crystal & theory & remark & work of separation [J/m²] \\
\hline
tetragonal titanium aluminide (001)/cubic HoNiSb(100) stack & ML-r²SCAN+rVV10 & this method failed a lab check & 3.18 \\
trigonal CaZn$_{2}$P$_{2}$(0001)/hexagonal Ti$_{2}$AlC(0001) stack & ML-r²SCAN+rVV10 & this method failed a lab check & 3.01 \\
orthorhombic Sr$_{3}$As$_{4}$(110)/cubic zinc gallate (100) stack & ML-r²SCAN+rVV10 & this method failed a lab check & 1.70 \\
P6/mmm MgB2(10-11) on R-3c Al2O3(0001) & ML-r²SCAN+rVV10 & this method failed a lab check & 1.77 \\
hexagonal scandium diboride (10$\bar{1}$1)/tetragonal Ag$_{2}$BaGeS$_{4}$(001) stack & ML-r²SCAN+rVV10 & this method failed a lab check & 1.45 \\
cubic hafnium carbide (100)/hexagonal lithium nitride (10$\bar{1}$0) stack & ML-r²SCAN+rVV10 & this method failed a lab check & 1.13 \\
cubic sodium hydride (100)/cubic calcium fluoride (111) stack & ML-r²SCAN+rVV10 & this method failed a lab check & 0.36 \\
cubic thorium monotelluride (111)/trigonal tin disulfide (0001) stack & ML-r²SCAN+rVV10 & this method failed a lab check & 3.29 \\
monoclinic hafnium oxide (10$\bar{1}$)/rhombohedral NaErS$_{2}$(10$\bar{1}$4) stack & ML-r²SCAN+rVV10 & this method failed a lab check & 1.22 \\
tetragonal thorium oxytelluride (001)/rhombohedral indium monoselenide (0001) stack, fit 2 & ML-r²SCAN+rVV10 & this method failed a lab check & 0.23 \\
orthorhombic tungsten ditelluride (001)/tetragonal lanthanum fluorosulfide (001) stack & ML-r²SCAN+rVV10 & this method failed a lab check & 0.31 \\
cubic gold(110)/rhombohedral germanium telluride (11$\bar{2}$0) stack & ML-r²SCAN+rVV10 & this method failed a lab check & 1.33 \\
hexagonal tungsten diboride (0001)/orthorhombic tin sesquisulfide (101) stack & ML-r²SCAN+rVV10 & this method failed a lab check & 2.75 \\
trigonal platinum diselenide (0001)/hexagonal molybdenum disulfide (0001) stack & ML-r²SCAN+rVV10 & this method failed a lab check & 0.33 \\
rhombohedral nickel carbide (11$\bar{2}$3)/rhombohedral lanthanum aluminate (11$\bar{2}$0) stack & ML-r²SCAN+rVV10 & this method failed a lab check & 1.69 \\
tetragonal Si$_{3}$Ge(112) [diamond structure (110)]/trigonal CaMg$_{2}$As$_{2}$(0001) stack, fit 2 & ML-r²SCAN+rVV10 & this method failed a lab check & 1.07 \\
P4/nmm NaMgAs(001) on C2/m In2O3(100) & ML-r²SCAN+rVV10 & this method failed a lab check & 0.78 \\
Fm-3m HoN(100) on Pnma Sr3SiO(010) & ML-r²SCAN+rVV10 & this method failed a lab check & 0.94 \\
cubic Co$_{2}$MnAl(111)/cubic sodium chloride (100) stack, fit 2 & ML-r²SCAN+rVV10 & this method failed a lab check & 0.60 \\
Fm-3m Au(100) on Fm-3m Cs2SnCl6(110) & ML-r²SCAN+rVV10 & this method failed a lab check & 0.34 \\
tetragonal pentatungsten trisilicide (110)/cubic sodium oxide (111) stack & ML-r²SCAN+rVV10 & this method failed a lab check & 1.28 \\
P63/mmc Ru(10-11) on P4/mmm FePt(100) & ML-r²SCAN+rVV10 & this method failed a lab check & 5.06 \\
tetragonal iron palladium (001)/tetragonal Ba$_{4}$As$_{2}$O(001) stack & ML-r²SCAN+rVV10 & this method failed a lab check & 1.34 \\
cubic AuZn(100)/hexagonal aluminum nitride (11$\bar{2}$0) stack, fit 3 & ML-r²SCAN+rVV10 & this method failed a lab check & 1.80 \\